Surrogate-model predictions

{"compound": "Si-I", "system": "Sr substitutional adjacent to a Te substitutional (SrSi–TeSi)", "method": "surrogate HSE06 hybrid DFT", "binding energy (positive if they attract) (Sr_Si(0) + Te_Si(+2) → Sr_Si–Te_Si(+2)) [eV]": 1.33}
{"compound": "zincblende CSi", "system": "Cd atom occupying a Si lattice site adjacent to a N atom occupying a C lattice site (CdSi–NC)", "method": "ML-predicted HSE06 hybrid DFT", "binding energy (positive if they attract) (Fermi level at the conduction band's bottom) [eV]": 1.92}
{"compound": "hexagonal La2O3", "space_group": "P-3m1", "system": "I on O's site next to interstitial Cl", "method": "ML-HSE06 hybrid DFT", "remark": "shallow levels aren't counted", "transition level above valence band (+1/0) [eV]": 2.5}
{"compound": "wurtzite AlN", "space_group": "P63mc", "system": "As on N's site next to Ba on Al's site", "method": "surrogate HSE06 hybrid DFT", "binding energy (positive if they attract) (As_N(+2) + Ba_Al(+1) → As_N–Ba_Al(+3)) [eV]": 2.35}
{"compound": "c-In2O3", "system": "Ga atom occupying an O lattice site adjacent to a Sn atom occupying an In lattice site (GaO–SnIn)", "method": "ML-predicted HSE06 hybrid DFT", "binding energy (positive if they attract) (Ga_O(-1) + Sn_In(+1) → Ga_O–Sn_In(0)) [eV]": 0.84}
{"compound": "rhombohedral AlLaO3", "space_group": "#167", "system": "B atom occupying a La lattice site adjacent to a Sr atom occupying a La lattice site (BLa–SrLa)", "method": "estimated HSE06 hybrid DFT", "binding energy (positive if they attract) (B_La(+2) + Sr_La(-1) → B_La–Sr_La(+1)) [eV]": 0.68}
{"compound": "C-type O3Y2", "system": "Te atom occupying an O lattice site adjacent to a Zn atom occupying an Y lattice site (TeO–ZnY)", "method": "surrogate HSE06 hybrid DFT", "binding energy (positive if they attract) (Te_O(+2) + Zn_Y(-1) → Te_O–Zn_Y(+1)) [eV]": 2.55}
{"compound": "zincblende GaSb", "system": "antisite Ga on the Sb sublattice adjacent to a F interstitial defect (Ga_{Sb}–F_{i})", "method": "ML-estimated HSE06 hybrid DFT", "binding energy (positive if they attract) (Fermi level at the conduction band's bottom) [eV]": -0.27}
{"compound": "α-quartz GeO2", "space_group": "#152", "system": "Sc atom occupying a Ge lattice site adjacent to a N interstitial defect (Sc_{Ge}–N_{i})", "method": "ML-HSE06 hybrid DFT", "binding energy (positive if they attract) (Sc_Ge(0) + N_i(+1) → Sc_Ge–N_i(+1)) [eV]": 2.22}
{"compound": "c-BN", "system": "Ti atom occupying a B lattice site adjacent to a Zr atom occupying a B lattice site (TiB–ZrB)", "method": "ML-estimated HSE06 hybrid DFT", "binding energy (positive if they attract) (between neutral defects) [eV]": 1.54}
{"compound": "HfSiO4", "space_group": "I41/amd", "system": "Nb on Si's site next to Ta on Si's site", "method": "estimated HSE06 hybrid DFT", "binding energy (positive if they attract) (Nb_Si(-1) + Ta_Si(0) → Nb_Si–Ta_Si(-1)) [eV]": 0.92}
{"compound": "zincite (OZn)", "system": "Se atom occupying an O lattice site adjacent to a Si atom occupying a Zn lattice site (SeO–SiZn)", "method": "surrogate HSE06 hybrid DFT", "binding energy (positive if they attract) (Se_O(0) + Si_Zn(+2) → Se_O–Si_Zn(+2)) [eV]": -0.31}
{"compound": "tetragonal O3SrTi", "space_group": "#140", "system": "Li atom occupying a Sr lattice site adjacent to a F interstitial defect (Li_{Sr}–F_{i})", "method": "ML-HSE06 hybrid DFT", "remark": "shallow levels aren't counted", "transition level above valence band (0/-1) [eV]": 0.7}
{"compound": "2H-S2W", "system": "Si atom occupying a W lattice site adjacent to a Zn atom occupying a W lattice site (SiW–ZnW)", "method": "surrogate HSE06 hybrid DFT", "binding energy (positive if they attract) (Si_W(-1) + Zn_W(-1) → Si_W–Zn_W(-2)) [eV]": 0.29}
{"compound": "TaC", "space_group": "Fm-3m", "system": "vanadium migration by the vacancy mechanism, rock-salt, on C's site, paired with a vacancy of C", "method": "ML-estimated r2SCAN meta-GGA", "migration barrier [eV]": 4.27}
{"compound": "MgO", "space_group": "#225", "system": "B atom occupying a Mg lattice site adjacent to antisite O on the Mg sublattice (BMg–OMg)", "method": "surrogate HSE06 hybrid DFT", "remark": "shallow levels aren't counted", "transition level above valence band (-2/-3) [eV]": 5.84}